Predictions of a model fitted to DFT (not first-principles results).

When Si replacing P (Si_P) in IrSbP in P21/c (optimal growth conditions for forming the defect) is calculated with ML-r2SCAN with HSE06 band edges (remark: further charges may be stable), the formation energy for EF in the middle of the band gap is 0.3 eV.

We ran an ML model of the study of a defect (r2SCAN, against HSE06's band edges, with one trapped carrier's self-interaction removed) on Sb replacing Si (Sb_Si) in silicon carbide in F-43m (remark: further charges may be stable) and found that its energy of formation of the defect with the Fermi energy at the gap centre, in the growth limit that favours it is 2.2 eV.

We ran an ML model of the study of a defect (r2SCAN, against HSE06's band edges) on O on Sn's site in MgSnAs2 in I-42d (remark: further charges may be stable) and found that its energy of formation of the defect with the Fermi energy at the gap centre, in the growth limit that favours it is 3.7 eV.

We ran an ML model of the study of a defect (r2SCAN+rVV10, against HSE06's band edges) on a S monovacancy (V_S) in Al4CdAs4S in R3m (remark: further charges may be stable) and found that its energy of formation of the defect with the Fermi energy at the gap centre, in the growth limit that favours it is 1.2 eV.